Estimates, from a fitted model

# ML-estimated refractive index; ML-estimated band gap [eV]; ML-estimated rigidity modulus [GPa]; ML-estimated bulk modulus K [GPa]; ML-estimated static dielectric constant
LiGd2(OH)6Cl 1.7, 5.75, 26.4, 59, 10
Ti$_{3}$Y$_{3}$ClO$_{10}$ 2.2, 3.35, 77, 162, 61
CoK$_{3}$F$_{6}$ 1.4, 3.30, 16.8, 39.0, 6.0
K$_{0.25}$Rb$_{0.75}$LaF$_{4}$ 1.5, 9.29, 24.7, 54, 8
Li$_{4}$P$_{2}$O$_{3}$ 1.9, 3.56, 34.2, 43.4, 7.3
PdK$_{2}$N$_{2}$ 2.4, 1.14, 18.7, 36.8, 9
Rb$_{0.88}$Na$_{0.12}$CoS$_{2}$O$_{8}$ 1.7, 2.72, 27.0, 38.2, 6.3
Al$_{0.5}$Fe$_{1.5}$O$_{3}$ 2.4, 2.25, 88, 215, 18
ZnLiP$_{2}$HO$_{7}$ 1.6, 6.77, 32.9, 59, 7.2
Zn2Ca(AsO4)2 (P-1) 1.7, 4.41, 27.4, 66, 9
FeH$_{2}$PbO$_{2}$F$_{3}$ 1.9, 2.79, 23.1, 53, 15
Nb$_{0.41}$P$_{0.59}$BO$_{4}$ 1.7, 4.44, 41.3, 41.7, 6.7
BeO$_{5}$Pd$_{2}$ 3.0, 1.56, 70, 164, 11
Zn$_{0.5}$Fe$_{0.5}$Te 3.5, 1.05, 19.0, 39.3, 14
CoTl$_{4}$Se$_{3}$ 3.3, 0.82, 9.5, 25.1, 27
PdAuF$_{5}$ 1.8, 2.02, 13.6, 24.0, 4.8